amorphous SiO2/HfO2 with a mixed-oxide dipole layer (75% Sc, 25% W)
functional: ML-r²SCAN
remark: a learned potential made the glass; this method failed a lab check; the HfO2 is largely crystalline
threshold-voltage change (ΔVTH): -0.123 V

InMgLiSe3 in Cm, monoclinic
functional: ML-HSE06
estimated electronic band gap: 2.57 eV

MnW3C4 in Cmmm, orthorhombic
functional: ML-r²SCAN
formation enthalpy: 0.01 eV/atom

amorphous Si0.83Ta0.17OxNy (N/(N+O) = 0.08)
functional: an ML model of a learned potential
density ρ: 3.14 g/cm^3

Ga6Rh7Ca4 in Im-3m, cubic
functional: ML-r²SCAN
electrical resistivity at 300 K: 33.9 uOhm cm

Ga3Sn3Ge2SbO14 in P321, trigonal, Sn hopping between interstitial positions, ion charge: 2, path: the easiest
functional: ML-HSE06 on a learned potential's paths
migration energy ΔEm: 0.69 eV

PdBe5Te6 in P42/mmc, tetragonal
functional: ML-r²SCAN
effective mass of holes: 0.51 m_e

InAs/In0.4375Ga0.5625As0.5Sb0.5 heterojunction, strained to InP (110)
functional: ML-HSE06 + spin-orbit coupling
remark: this method failed a lab check
conduction-band edge of the second layer above that of the first layer: 0.47 eV

ZrLu2N3 in I4/mmm, tetragonal
functional: ML-r²SCAN
Drude plasma energy ħΩ_p: 5.29 eV

Ra8NiGe3Te4O24 in C2, (30-2) surface, from the bulk band edges
functional: ML-r²SCAN
E_vac − E_VBM: 4.12 eV

BeHg3Se4 in P-43m, cubic, La_Hg center
functional: an ML model of the study of a defect (r2SCAN+rVV10, against HSE06's band edges, with one trapped carrier's self-interaction removed)
remark: further charges may be stable
defect formation energy at mid-gap under the most favorable growth conditions: 1.05 eV

C6H6CaN10O2S in P-1, (102) surface, from the bulk band edges
functional: ML-r2SCAN+rVV10
E_vac − E_VBM: 6.33 eV